Ge2Rh3Cl in C2/c, No. 15 by ML-r2SCAN+rVV10 => predicted band gap 0.00 eV
CaFeGe2 in Cmcm, No. 63 by ML-DFT (PBEsol) => predicted band gap 0.00 eV
TiMn3Ge8Te12 in Cm, No. 8 by ML-r2SCAN+rVV10 => predicted band gap 0.22 eV
LaCu4Bi in F-43m, No. 216 by ML-r2SCAN meta-GGA => predicted band gap 0.00 eV